At the ML-DFT (r2SCAN) level, the (110) face of cubic Li2Pt3W (P4332) shows an adsorption energy of O by r2SCAN of -1.58 eV.
According to ML-DFT (r2SCAN), the (100) face of cubic TaV (Fd-3m) has an adsorption energy of O by r2SCAN of -3.04 eV.
According to ML-DFT (r2SCAN), the (001) face of tetragonal TiMg15Cu14H16 (P4) has an adsorption energy of OOH by r2SCAN of 2.73 eV.
At the ML model of the study of adsorption in HSE06 (starting from r2SCAN+rVV10's structures) level, the (112) face of tetragonal BeSi5As2 (P-4m2) shows an adsorption energy of O by HSE06 of -0.77 eV.
According to ML-RPBE, the (0001) face of trigonal PtSi2 (P-3m1) has an adsorption energy of O by RPBE of -0.16 eV.
According to ML-RPBE, the (105) face of tetragonal Rh2Pt3 (I4/mmm) has an adsorption energy of S by RPBE of -1.79 eV.
At the ML model of the study of adsorption in HSE06 (starting from r2SCAN's structures) level, the (11-20) surface of Gd3NiGaO7 (P63) shows an adsorption energy of H2O by HSE06 of -1.15 eV.
At the ML model of the study of adsorption in HSE06+D4 (starting from r2SCAN's structures) level, the (010) face of orthorhombic Zr9Nb2ZnO3 (Cmcm) shows an adsorption energy of H by HSE06+D4 of -1.24 eV.
At the ML-RPBE level, the (210) surface of HoRhSb (Pnma) shows an adsorption energy of CO by RPBE of -1.52 eV.
At the ML model of the study of adsorption in HSE06 (starting from r2SCAN's structures) level, the (041) surface of Ba4InN (Cmcm) shows an adsorption energy of Cl by HSE06 of -2.90 eV.
According to an ML model of the study of adsorption in HSE06 (starting from r2SCAN+rVV10's structures), the (10-1) surface of La4Pt2ThTe8 (C2) has an adsorption energy of CO by HSE06 of -1.05 eV.
According to ML-DFT (r2SCAN), the (210) face of orthorhombic zirconium monosilicide (Pnma) has an adsorption energy of H by r2SCAN of -0.23 eV.
According to ML-RPBE, the (0001) face of trigonal gold diantimonide (P-3m1) has an adsorption energy of N by RPBE of 1.86 eV.
At the ML model of the study of adsorption in HSE06+D4 (starting from r2SCAN's structures) level, the (110) surface of Mg2Au5SiB2 (P4/mbm) shows an adsorption energy of O by HSE06+D4 of -0.74 eV.
At the ML model of the study of adsorption in HSE06 (starting from r2SCAN's structures) level, the (001) face of tetragonal Rh4Pd4Sn6Te (P4mm) shows an adsorption energy of S by HSE06 of 0.05 eV.
According to ML-RPBE, the (021) face of orthorhombic Ti3O4S (Cmcm) has an adsorption energy of N by RPBE of 0.10 eV.
According to ML-BEEF-vdW, on RPBE's structures, the (013) face of orthorhombic VB4Ir6Au4 (Amm2) has an adsorption energy of N by BEEF-vdW of -0.56 eV.
According to ML-DFT (r2SCAN), the (51-1) face of monoclinic Rh8CuPt2 (C2/m) has an adsorption energy of NH3 by r2SCAN of -1.16 eV.
According to ML-RPBE, the (33-1) face of monoclinic Li8ZnGa3CoW3 (Cm) has an adsorption energy of OOH by RPBE of 2.00 eV.
At the ML-DFT (r2SCAN) level, the (100) face of cubic Ge3InS (Pm-3m) shows an adsorption energy of OOH by r2SCAN of 3.31 eV.
At the ML-RPBE level, the (210) surface of PtCdS (F-43m) shows an adsorption energy of H by RPBE of -0.19 eV.
At the ML-DFT (r2SCAN) level, the (101) face of orthorhombic Y4ZnGe3 (Pmm2) shows an adsorption energy of F by r2SCAN of -3.04 eV.
At the ML-DFT (r2SCAN) level, the (011) face of orthorhombic Sc2B3 (Cmcm) shows an adsorption energy of NH3 by r2SCAN of -1.37 eV.
According to ML-RPBE, the (110) face of orthorhombic FeCoN2 (Pmc21) has an adsorption energy of H by RPBE of -0.48 eV.
At the ML model of the study of adsorption in HSE06 (starting from r2SCAN's structures) level, the (10-10) surface of Ti3GeN2 (P63/mmc) shows an adsorption energy of H by HSE06 of -0.10 eV.
According to an ML model of the study of adsorption in HSE06+D4 (starting from r2SCAN's structures), the (110) face of orthorhombic Sr5Si2As6 (Pbam) has an adsorption energy of CO by HSE06+D4 of -0.69 eV.
According to ML-RPBE, the (112) face of tetragonal Tb3ErTiV3C6 (P-4m2) has an adsorption energy of OH by RPBE of -2.33 eV.
According to ML-RPBE, the (10-12) face of trigonal Na7LaZn (P3m1) has an adsorption energy of N by RPBE of -0.82 eV.
At the ML-RPBE level, the (20-21) face of hexagonal Mn3Co30Sn3B17 (P63/mmc) shows an adsorption energy of C by RPBE of 1.63 eV.
According to ML-RPBE, the (101) face of monoclinic CaHf8Zn22Cu37Ge8 (P21/c) has an adsorption energy of O by RPBE of -1.50 eV.
According to ML-RPBE, the (100) surface of CuAl2 (Fddd) has an adsorption energy of CH3 by RPBE of 0.58 eV.
At the ML model of the study of adsorption in HSE06 (starting from r2SCAN's structures) level, the (115) surface of Hf2Fe5B4 (Fmmm) shows an adsorption energy of H by HSE06 of -1.10 eV.